Estimated by a model fitted to DFT

An oxygen interstitial next to aluminum substituting for hafnium in baddeleyite-type HfO<sub>2</sub> was studied in surrogate HSE (remark: shallow levels aren't counted), where its transition level above valence band (0/-1) equals 1.48 eV.